Estimates from a network trained on simulations for materials that may not exist:

Within ML-r²SCAN, a neutral N vacancy in ScZr3N4 in Pm-3m (N-rich) is found to have an E_form of 3.79 eV.

Within ML-r2SCAN+rVV10, a neutral vacant Cd site in RbCd2Sb2 in P4/nmm, tetragonal (Cd-rich conditions) is found to have an E_form of 0.61 eV.

Within ML-r²SCAN, a neutral vacant Ag site in La2Ag2S5 in C2/m, monoclinic (Ag-rich conditions) is found to have an E_form of 0.70 eV.

A neutral vacant N site in Sr2ZrON2 in P6_3mc, hexagonal (N-rich conditions) was studied in ML-r²SCAN, where its E_form equals 3.80 eV.

A neutral Pd vacancy in CuPd2Ru in Cmcm (Pd-rich) was studied in ML-r²SCAN, where its E_form equals 1.46 eV.

Within ML-r²SCAN, a neutral Al vacancy in CuZn2AlS4 in I-42m (Al-rich) is found to have an E_form of 5.13 eV.

A neutral vacant Li site in LiHg2YS4 in I-4, tetragonal (Li-rich conditions) was studied in ML-r²SCAN, where its E_form equals 3.65 eV.

Within ML-r²SCAN, a neutral vacant O site in CoTaO4 in P2/c, monoclinic (O-rich conditions) is found to have an E_form of 3.77 eV.

A neutral vacant Ta site in Ta2NiSb5 in I4/mmm, tetragonal (Ta-rich conditions) was studied in ML-r²SCAN, where its E_form equals 0.91 eV.

A neutral vacant vanadium site in V5SnB6CS2 in P3m1, trigonal (V-rich conditions) was studied in ML-r²SCAN, where its E_form equals 3.24 eV.

A neutral O vacancy in Y3Pa2Nb4O18 in P-4m2 (O-rich) was studied in ML-r²SCAN, where its E_form equals 5.81 eV.

Within ML-r²SCAN, a neutral vacant O site in Cu2ScO4 in I4_1/a, tetragonal (O-rich conditions) is found to have an E_form of 2.29 eV.

Within ML-r²SCAN, a neutral vacant Ni site in MnNi9Ga2 in P4/mmm, tetragonal (Ni-rich conditions) is found to have an E_form of 1.42 eV.

A neutral vacant Mg site in MgZr2O5 in Cmcm, orthorhombic (Mg-rich conditions) was studied in ML-r²SCAN, where its E_form equals 9.33 eV.

A neutral vacant Nb site in Nb3N5 in Cmcm, orthorhombic (Nb-rich conditions) was studied in ML-r²SCAN, where its E_form equals 7.69 eV.

A neutral vacant Al site in NdSiAl in Cmcm, orthorhombic (Al-rich conditions) was studied in ML-r²SCAN, where its E_form equals 1.56 eV.